Sr3Zn3Sb4 [I-43d]
functional: ML-r2SCAN+rVV10
remark: without LO-TO splitting
highest phonon wavenumber at q = 0 (without LO–TO splitting): 178 1/cm

B2 O4 Sr1 [P21/c, monoclinic]
functional: ML-DFT (r2SCAN)
remark: without LO-TO splitting
highest phonon wavenumber at q = 0 (without LO–TO splitting): 1217 1/cm

Ba6 Cr2 Li2 N8 O1 [P-1, triclinic]
functional: ML-DFT (r2SCAN)
remark: without LO-TO splitting
highest phonon wavenumber at q = 0 (without LO–TO splitting): 856 1/cm

PbSn6GeS8 [Cm]
functional: ML-r2SCAN+rVV10
remark: without LO-TO splitting
highest phonon wavenumber at q = 0 (without LO–TO splitting): 284 1/cm